Machine-learning estimates, not calculations

monoclinic HfO2, Ag on Hf's site next to Ca on Hf's site by surrogate HSE06 -> charge-conserving binding energy for Ag_Hf(0) + Ca_Hf(0) → Ag_Hf–Ca_Hf(0) 0.95 eV
θ-Al2O3, Cl_O substitutional defect in the first coordination shell of substitutional Li on the Al site by ML-HSE06 -> complex binding energy for total charge +1 1.54 eV
wurtzite AlN (P63mc), Ga on N's site next to O on N's site by ML-HSE06 -> fixed-charge binding energy for Ga_N(+2) + O_N(+1) → Ga_N–O_N(+3) -0.64 eV
α-quartz SiO2 (P3221), As_Si-Na_Si complex by ML-predicted HSE06 -> energy lowering upon pairing, As_Si(+1) + Na_Si(-2) → As_Si–Na_Si(-1) 2.61 eV